Estimates for ideal, clean interfaces

We ran ML-r²SCAN+rVV10 on I41/amd Sn(101) on Pm-3m LaSn3(111) and found that its interfacial work of separation is 1.2 J m⁻². We ran ML-r²SCAN+rVV10 on Pnnm CaCl2(010) on P63mc InN(11-20) and found that its interfacial work of separation is 0.83 J m⁻². We ran ML-r²SCAN+rVV10 on ruthenium dioxide (100) grown on bismuth(0001) and found that its interfacial work of separation is 0.64 J m⁻². When SrPd₂(100) grown on zinc germanium phosphide (100) is calculated with ML-r²SCAN+rVV10 (remark: this method failed a lab check: work of separation), the interfacial work of separation is 2.66 J m⁻². We ran ML-r²SCAN+rVV10 on molybdenum(110) grown on distrontium silicide (001) (remark: this method failed a lab check: work of separation) and found that its interfacial work of separation is 2.14 J m⁻². When zinc germanium arsenide (110) grown on copper germanium selenide (010) is calculated with ML-r²SCAN+rVV10, the interfacial work of separation is 1.44 J m⁻². We ran ML-r²SCAN+rVV10 on TiW(110) [bcc (110)] grown on copper diselenide (010) and found that its interfacial work of separation is 3.73 J m⁻². We ran ML-r²SCAN+rVV10 on P21/m HfSe3(101) on P21/c SrNb2O6(010) and found that its interfacial work of separation is 0.62 J m⁻². We ran ML-r²SCAN+rVV10 on TbMg(100) grown on molybdenum trioxide (100) (remark: this method failed a lab check: work of separation) and found that its interfacial work of separation is 5.35 J m⁻². When Co₂Al₉(001) grown on LuNiSb(110) is calculated with ML-r²SCAN+rVV10 (remark: this method failed a lab check: work of separation), the interfacial work of separation is 2.4 J m⁻². We ran ML-r²SCAN+rVV10 on trititanium aluminide (10-10) grown on hexagonal boron nitride (0001) (remark: this method failed a lab check: work of separation) and found that its interfacial work of separation is 0.67 J m⁻². We ran ML-r²SCAN+rVV10 on diiron boride (211) grown on barium magnesium fluoride (010) (remark: this method failed a lab check: work of separation) and found that its interfacial work of separation is 0.43 J m⁻².